README: all listed values are machine-learned estimates of what the stated method would give and should not be cited as calculations or measurements. Some random noise has been added.

Evaluating the trapping energy (energy released when the neutral cluster binds one more neutral interstitial) for the defect in Ge (Fd-3m) made by adding interstitial Mn to the vacancy-dopant cluster Al2V with ML-estimated HSE06 gives 2.7 eV.
The entry for a defect pair in zinc-blende GaSb with Si occupying one Sb site next to a single Au interstitial records the ML-estimated HSE06 pair binding strength (energy by which the neutral pair lies below its separate neutral constituents) as about 0.2 eV.
In this work, the relaxed interfacial work of separation for Ru(0001) deposited over 2/3 ML of Mn on B-ended aluminium diboride-type NbB2(0001) (remark: not checked against measurements) at the ML-estimated r2SCAN level is 4.0 J/m².
With the ML-estimated HSE06 functional, the capture energy (drop in energy on adding one neutral interstitial to the neutral cluster) for the defect in Si (Fd-3m) made by adding a single Zr interstitial to a vacancy with four S on neighbouring lattice sites works out to 1.4 eV.
Property: segregation energy (minimum dopant energy over interface sites minus its energy within the semiconductor); system: the Sc interstitial placed at the Mo3Si-on-Si(111) interface (remark: an idealized interface); ML-estimated r2SCAN value: -1.4 eV.
Here the pairwise binding energy for a single Hf atom replacing Si in the first coordination shell of Sb occupying one C site in 4H-SiC (remark: all defects neutral) is given by ML-estimated HSE06 as about -0.2 eV.
Checked the ML-estimated HSE06 neutral binding energy (referenced to the two isolated neutral defects, positive if pairing is favoured) for an extra Ti atom on the monolayer and one P atom in place of a host Se atom in adjacent positions in the monolayer MoSe2 lattice and got about 1.9 eV.
For Ta on the Si sublattice in the first coordination shell of Ru occupying one Si site in SiGe (F-43m) (remark: all defects neutral), ML-estimated HSE06 gives the pairwise binding energy as 0.95 eV.
For the nearest-neighbour pair of Re on the Ge sublattice and a single Sb atom replacing Ge in SiGe, ordered as zinc blende (the real alloy is random), we find the ML-estimated HSE06 binding energy (drop in energy from two distant neutral defects to one neutral pair) to be 1.5 eV.
For a vacancy with one Si on neighbouring lattice sites in Ge after capturing an interstitial Al atom (remark: all defects neutral), the binding energy of the added interstitial expected from ML-estimated HSE06 is about 5.8 eV.
[ML-estimated HSE06] The pair binding energy (energy of the isolated neutral defects minus that of the neutral pair) for a defect pair in SiGe with an empty Si lattice site next to an interstitial Co atom is 3.0 eV.
The interstitial-to-cluster binding energy obtained with ML-estimated HSE06 for interstitial Li added to a vacant site bordered by four Zn in substitutional positions in Ge (remark: all defects neutral) is 1.41 eV.
As for a single Na adatom and substitutional Bi on the S site side by side in monolayer MoS2 (remark: all defects neutral), the defect-defect binding energy with ML-estimated HSE06 comes out at 1.4 eV.
With the ML-estimated HSE06 functional, the pairwise binding energy for a single C atom replacing O and Ti at an interstitial site on neighbouring sites in hafnon, HfSiO4 (remark: all defects neutral) works out to 6.6 eV.
The neutral complex binding energy that ML-estimated HSE06 assigns to one F atom in an interstitial position and the vanadium interstitial side by side in SrTiO3 (I4/mcm) is 3.39 eV.
